Estimated by a model fitted to DFT

When the BaSO4 (100)/Pd (001) interface is calculated with estimated r²SCAN+rVV10 (remark: this method failed a lab check: a work of adhesion's change between two substrates), the work of separation is 0.63 J/m².
We ran estimated r²SCAN+rVV10 on the Zr-ended CaZrO3 (010)/Pt (001) interface (remark: this method failed a lab check: a work of adhesion's change between two substrates) and found that its work of separation is 1.85 J/m².
When the C-ended W2C (110)/Ni (111) interface is calculated with estimated r²SCAN+rVV10 (remark: this method has passed no lab check, and failed one on pairs that react), the work of separation is 3.53 J/m².
We ran estimated r²SCAN+rVV10 on Fd-3m YRh2(100) on Pm-3n V3Si(100) and found that its work of separation is 4.51 J/m².
When P-6m2 MoC(11-20) on Pmn21 Ag3PS4(010) is calculated with estimated r²SCAN+rVV10 (remark: this method failed a lab check: work of separation), the work of separation is 1.93 J/m².
We ran estimated r²SCAN+rVV10 on cubic DyH2 (111) deposited on cubic PdCu3 (100) and found that its work of separation is 2.47 J/m².
When rock-salt LiI (110) deposited on monoclinic Zn2V2O7 (110) is calculated with estimated r²SCAN+rVV10, the work of separation is 0.57 J/m².
We ran estimated r²SCAN+rVV10 on the B-ended MoB2 (0001)/Cd (0001) interface (remark: this method has passed no lab check, and failed one on pairs that react) and found that its work of separation is 1.44 J/m².
When B2 TiRe (100) deposited on tetragonal LaOBr (001) is calculated with estimated r²SCAN+rVV10 (remark: this method failed a lab check: work of separation), the work of separation is 0.55 J/m².
When tetragonal Mo5Ge3 (110) deposited on α2-Ti3Al (10-10) is calculated with estimated r²SCAN+rVV10, the work of separation is 4.09 J/m².
When hcp Tl (0001) deposited on trigonal Pd3P2S8 (0001) is calculated with estimated r²SCAN+rVV10 (remark: this method failed a lab check: work of separation), the work of separation is 0.23 J/m².
When P4/mmm NbRu(110) on Cmce Ga(111) is calculated with estimated r²SCAN+rVV10, the work of separation is 3.31 J/m².
When orthorhombic SrHfO3 (010) deposited on hexagonal InGaO3 (11-20) is calculated with estimated r²SCAN+rVV10, the work of separation is 2.2 J/m².
When cubic CsPbCl3 (110) deposited on tetragonal BaHI (001) is calculated with estimated r²SCAN+rVV10, the work of separation is 0.26 J/m².
We ran estimated r²SCAN+rVV10 on cubic NiAl (111) deposited on trigonal InSiTe3 (0001) (remark: this method failed a lab check: work of separation) and found that its work of separation is 1.57 J/m².
We ran estimated r²SCAN+rVV10 on Fm-3m NdSb(100) on P42/mnm MnF2(100) (remark: this method failed a lab check: work of separation) and found that its work of separation is 1.03 J/m².
We ran estimated r²SCAN+rVV10 on P4/nmm BaZrN2(001) on Pnma SrHfO3(010) and found that its work of separation is 2.72 J/m².
We ran estimated r²SCAN+rVV10 on Fd-3m LaMg2(100) on Im-3m Ta(110) and found that its work of separation is 2.57 J/m².
When orthorhombic Ag5SbS4 (110) deposited on orthorhombic Sn2S3 (001) is calculated with estimated r²SCAN+rVV10, the work of separation is 0.41 J/m².
We ran estimated r²SCAN+rVV10 on cubic LaH2 (111) deposited on trigonal ZrTe2 (0001) and found that its work of separation is 1.71 J/m².
When L12 VRh3 (100) deposited on orthorhombic CrB (021) is calculated with estimated r²SCAN+rVV10, the work of separation is 7.3 J/m².
We ran estimated r²SCAN+rVV10 on cubic V3Sb (110) deposited on orthorhombic Ni2Ge (100) and found that its work of separation is 4.5 J/m².
When the VSi2 (0001)/Pb (001) interface is calculated with estimated r²SCAN+rVV10 (remark: this method has passed no lab check, and failed one on pairs that react), the work of separation is 1.38 J/m².
When half-Heusler VFeSb (110) deposited on double perovskite Ca3WO6 (010) is calculated with estimated r²SCAN+rVV10, the work of separation is 1.86 J/m².